Please note that all values here are machine-learned estimates of the indicated method's results, not actual calculations or measurements. Some random noise has been added.

With exchange and correlation described by surrogate HSE06, the defect-pair binding energy for F occupying one Si site immediately neighbouring Sr occupying one Ge site in SiGe (remark: all defects neutral) is about 4.02 eV.
The surrogate r2SCAN interface segregation energy for vanadium at an interstitial site at the plane of contact between Y5Si3 (Mn5Si3 type) and Ge(001) (remark: an idealized interface) is -2.5 eV.
In the surrogate r2SCAN description of the F interstitial at the Si(111) face beneath a layer of PtGe (remark: an idealized interface), the segregation energy per atom (most stable interface position minus a position inside the semiconductor) is -0.9 eV.
System: the Sn-on-Ge substitution as a nearest neighbour of Ag on the Ge sublattice in SiGe, ordered as zinc blende (the real alloy is random); functional: surrogate HSE06; association energy (energy released on pairing, with all species neutral): -0.1 eV.
With the surrogate HSE06 functional, the neutral complex binding energy for the Na_i defect immediately neighbouring one Y atom in place of a host Si atom in SiGe works out to 2.0 eV.
